# Estimates from a network trained on simulations for materials that may not exist (not simulated directly)

Ba4Al2Te2Se5 (space group P4/mbm) was studied in ML-r2SCAN+rVV10, where its hole effective mass along c equals 1.38 m_e.
Within ML-r2SCAN, Gd3IO8 (space group Cmcm) is found to have an electron effective mass along c of 0.74 m_e.
Cu2AgSi4 (space group R-3m) was studied in ML-r2SCAN, where its estimated band gap including spin-orbit coupling equals 0.00 eV.
Within ML-r2SCAN + SOC, CsLiHg2Cl6 (space group R-3) is found to have a spin-splitting parameter α of the valence band of 0.0000 eV Å.
MgBa2Ir2 (space group P4/mbm) was studied in ML-r2SCAN, where its D(E_F) equals 0.339 per eV per atom.
Within ML-r2SCAN, RbBC8 (space group P-6) is found to have a mass per unit volume of 2.36 g/cc.
Within ML-r2SCAN+rVV10, B9H8I2O3 (space group P2_1) is found to have a C12 of 7 GPa.
NiY5 (space group Cmmm) was studied in ML-r2SCAN, where its Debye temperature (Θ_D) equals 245 K.